Co(10-10)/PbI$_2$ monolayer junction
functional: ML-r2SCAN+rVV10
work per unit area to rigidly separate the interface: 0.6 J/m²

ZrN(100)/HfS$_2$ monolayer junction
functional: ML-r2SCAN+rVV10
work per unit area to rigidly separate the interface: 1.7 J/m²

monolayer MoSSe (S side down) on Zr(0001)
functional: ML-r2SCAN+rVV10
work per unit area to rigidly separate the interface: 3.2 J/m²

Ti(11-20)/MoSe$_2$ monolayer junction
functional: ML-r2SCAN+rVV10
work per unit area to rigidly separate the interface: 3.3 J/m²

Ir(100)/Bi$_2$Te$_3$ monolayer junction
functional: ML-r2SCAN+rVV10
work per unit area to rigidly separate the interface: 2.9 J/m²

Y(0001)/HfSe$_2$ monolayer junction
functional: ML-r2SCAN+rVV10
work per unit area to rigidly separate the interface: 2.1 J/m²

Zn(0001)/SnSe monolayer junction
functional: ML-r2SCAN+rVV10
work per unit area to rigidly separate the interface: 0.6 J/m²

IrTe$_2$/HfS$_2$ monolayer junction
functional: ML-r2SCAN+rVV10
work per unit area to rigidly separate the interface: 0.3 J/m²

monolayer MoSe2 on TaS2
functional: ML-r2SCAN+rVV10
work per unit area to rigidly separate the interface: 0.4 J/m²

Pd(111)/PtS$_2$ monolayer junction
functional: ML-r2SCAN+rVV10
work per unit area to rigidly separate the interface: 1.8 J/m²

Rh(100)/BiOBr monolayer junction
functional: ML-r2SCAN+rVV10
work per unit area to rigidly separate the interface: 0.8 J/m²

PtTe/ZrNCl monolayer junction
functional: ML-r2SCAN+rVV10
work per unit area to rigidly separate the interface: 0.2 J/m²

Y(0001)/SnS monolayer junction
functional: ML-r2SCAN+rVV10
work per unit area to rigidly separate the interface: 4.3 J/m²

NiSi$_2$(111)/PdS$_2$ monolayer junction
functional: ML-r2SCAN+rVV10
work per unit area to rigidly separate the interface: 1.1 J/m²

TiS$_2$/SnO monolayer junction
functional: ML-r2SCAN+rVV10
work per unit area to rigidly separate the interface: 0.2 J/m²

Sn(100)/phosphorene monolayer junction
functional: ML-r2SCAN+rVV10
work per unit area to rigidly separate the interface: 0.5 J/m²